A fitted model's guesses for possibly hypothetical materials (not calculations):

When trigonal LuPtSbO$_{6}$ in P312, #149 is calculated with ML-r²SCAN, quasi-harmonic to first order, the mean linear thermal expansion coefficient at 300 K from r2SCAN is 4 10⁻⁶/K. We ran ML-DFT (r2SCAN) on tetragonal CeRuSiH in P4/nmm, #129 and found that its mean linear CTE at 300 K is 9 10⁻⁶/K. When ZrRhPdAl in F-43m is calculated with ML-r²SCAN, quasi-harmonic to first order, the mean linear thermal expansion coefficient at 300 K from r2SCAN is 11 10⁻⁶/K. We ran ML-r²SCAN, quasi-harmonic to first order on Mn2Fe3In3 in R3m and found that its mean linear thermal expansion coefficient at 300 K from r2SCAN is 17 10⁻⁶/K.